Surrogate-model predictions

Compound  Space group  Case  Theory  Remark  Result
β-Si3N4  -  Hf on the Si sublattice in the first coordination shell of Y at a site normally held by Si  ML-predicted HSE06  shallow levels aren't counted  transition level for 0/-1 relative to the VBM 1 eV
wurtzite ZnO  P63mc  Zn_i defect and a single Sn atom replacing Zn on neighbouring sites  surrogate HSE06  shallow levels aren't counted  +4/+2 level, VBM-referenced 1.45 eV
α-quartz SiO2  -  Fe-on-Si substitution with the Be-on-Si substitution as its nearest neighbour  ML-HSE06  shallow levels aren't counted  -2/-3 ionization level above the VBM 4.96 eV
cubic In2O3  -  interstitial In and As on the O sublattice on neighbouring sites  ML-HSE06  shallow levels aren't counted  transition level above valence band (+4/+2) 0.8 eV
β-Ga2O3  -  W-on-Ga substitution with F at an interstitial site as its nearest neighbour  ML-estimated HSE06  shallow levels aren't counted  ε(+2/+1) − E_V 2.17 eV
cubic Sc2O3  -  nearest-neighbor pair of Ti in place of one Sc atom and Mn replacing a Sc atom  surrogate HSE06  shallow levels aren't counted  transition level for +1/0 relative to the VBM 2.64 eV
h-BN  P63/mmc  Cl on the N sublattice and Na at a site normally held by B side by side  ML-predicted HSE06  shallow levels aren't counted  (0/-1) level measured from the valence band maximum 4.21 eV
monoclinic HfO2  -  one S atom in place of a host O atom next to a single Y atom replacing Hf  surrogate HSE06  shallow levels aren't counted  ε(-1/-2) referenced to the valence band edge 5.67 eV
cubic diamond (C)  -  single Cu interstitial with substitutional Se on the C site as its nearest neighbour  ML-estimated HSE06  shallow levels aren't counted  position of the +1/0 level above the VBM 3.77 eV
sinoite (Si2N2O)  -  substitutional P on the Si sublattice paired with a Co interstitial  ML-HSE06  shallow levels aren't counted  +2/0 level, VBM-referenced 3.18 eV
cuprite Cu2O  -  O vacancy beside a P_Cu substitution  ML-predicted HSE06  shallow levels aren't counted  thermodynamic charge transition level (+1/0) from the valence band 1.16 eV
zinc-blende CdTe  -  Sr on Cd's site next to interstitial Co  estimated HSE06  shallow levels aren't counted  position of the +2/+1 level above the VBM 0.22 eV